NbIr on AlAs(001) by ML-r2SCAN => interface energy 1.01 J/m²
KAlV4Zn2S11 (P1) by ML-r2SCANh => electronic permittivity 6.59
Ni₁₀ZnAl₁₆TiO₃₇ (Cm, no. 8) by ML-r2SCAN+U+rVV10 => formation energy -2.67 eV per atom
a-ZrNaHfScOx (Zr:Na:Hf:Sc = 60:24:11:5) by ML-r2SCAN+rVV10 (remark: a learned potential made the glass) => density 5.36 g/cm³